Pb₃ZrGe₂O₉ in Pmm2, #25 by ML-hybrid DFT (HSE06) → α_e 29.1 Å³ per formula unit
KPdF4 in Immm by ML-hybrid DFT (HSE06) → α_e 9.3 Å³ per formula unit
calcium molybdate in I4₁md, #109 by ML-hybrid DFT (HSE06) → α_e 8.9 Å³ per formula unit
V₃OF₅ in C2/m, #12 by ML-r2SCAN+U and HSE06 → α_e 11.7 Å³ per formula unit
Sr3TeS2 in Immm by ML-hybrid DFT (HSE06) → α_e 23.7 Å³ per formula unit
CaPtGa₂O₅ in P2₁/m, #11 by ML-DFT (r2SCAN) → α_e 14.8 Å³ per formula unit
nickel phosphate in P2₁/c, #14 by ML-hybrid DFT (HSE06) → α_e 14.0 Å³ per formula unit
ScTiNbO₆ in P1̄, #2 by ML-hybrid DFT (HSE06) → α_e 13.7 Å³ per formula unit
GeSb₂O₄ in P2₁/c, #14 by ML-hybrid DFT (HSE06) → α_e 15.2 Å³ per formula unit
Ag₂HgS₂ in C2/m, #12 by ML-hybrid DFT (HSE06) → α_e 17.7 Å³ per formula unit
NaInSiO₄ in Pnma, #62 by ML-hybrid DFT (HSE06) → α_e 7.8 Å³ per formula unit
SbNbO₅ in Pnma, #62 by ML-hybrid DFT (HSE06) → α_e 12.1 Å³ per formula unit
holmium oxytelluride in P3̄m1, #164 by ML-DFT (r2SCAN) → α_e 13.6 Å³ per formula unit
K₂Ca₂(SiO₃)₃ in R3, #146 by ML-DFT (r2SCAN) → α_e 19.0 Å³ per formula unit
CeTh₇O₁₆ in R3̄m, #166 by ML-DFT (r2SCAN) → α_e 43.0 Å³ per formula unit
RbCd6CCl9O6 in P2 by ML-DFT (r2SCAN) → α_e 43.5 Å³ per formula unit